# Machine-learning estimates for known or invented materials (not calculations)

With ML-HSE06+SOC, we obtain for the AlSb$_{0.9375}$As$_{0.0625}$/Ga$_{0.0625}$Al$_{0.9375}$Sb interface on AlSb(001) (remark: this method failed a lab check) a hole barrier from the first layer into the second of -0.04 eV. With ML-DFT-HSE06, we obtain for orthorhombic Ge$_{3}$Pb$_{5}$SeO$_{17}$ [No. 65] a predicted band gap of 1.19 eV. Calculations on BaO (110) (rock salt structure) covered by Ir (001) with ML-r2SCAN+rVV10 with HSE06 band edges yield an electron barrier of 1.04 eV. Calculations on orthorhombic LuBe$_{4}$InNi$_{2}$O$_{9}$ [No. 62] with ML-r2SCANh yield an electronic permittivity of 3.76. With ML-DFT-r2SCAN, we obtain for monoclinic Pt$_{2}$CuGa$_{6}$ [No. 12] a formation energy of -0.37 eV per atom. Calculations on SiGe (110) with a MoAl$_{5}$ overlayer with ML-r2SCAN with HSE06 band edges (remark: this method failed a lab check) yield an electron barrier of 0.67 eV. Calculations on triclinic C$_{32}$H$_{24}$N$_{2}$O$_{14}$Rh$_{2}$ [No. 2] with ML-DFT-HSE06 yield a predicted band gap of 2.84 eV. With ML-DFT-r2SCAN, we obtain for orthorhombic Hf$_{4}$Ga$_{3}$NbTe$_{4}$ [No. 25] a formation energy of -0.65 eV per atom. Calculations on Cd$_{2}$SeTe (001) with a BeCu overlayer with ML-DFT-r2SCAN yield an interface energy of 1.12 J/m². With ML-r2SCAN+rVV10, we obtain for Rb2NaAgHg2Te2 [P-1] a predicted band gap of 1.23 eV. With ML-HSE06+SOC, we obtain for the MgSe$_{0.8125}$S$_{0.1875}$/InAs interface on InP(001) (remark: this method failed a lab check) an electron barrier from the first layer into the second of -1.24 eV. With an ML model of a learned potential, we obtain for AlLaO$_{x}$N$_{y}$ glass (Al:La = 90:10, O:N = 85:15) a density of 3.46 g/cm³. With ML-DFT-HSE06, we obtain for amorphous As13Ge13Se58S16 (remark: a learned potential made the glass) a predicted gap without tail states of 2.45 eV. Calculations on monoclinic Cs$_{3}$LiHf$_{2}$O$_{6}$ [No. 11] with ML-DFT-r2SCAN yield a shear modulus of 19.5 GPa. Calculations on ZrSrO$_{x}$N$_{y}$ glass (Zr:Sr = 59:41, O:N = 50:50) with ML-DFT-r2SCAN (remark: a learned potential made the glass) yield a static dielectric constant of 19.9. Calculations on the Te vacancy in tetragonal NaSr$_{2}$SbTe [No. 129] with ML-DD-RSH-CAM (remark: further charges may be stable) yield a transition level above valence band (+1/0) of 1.44 eV.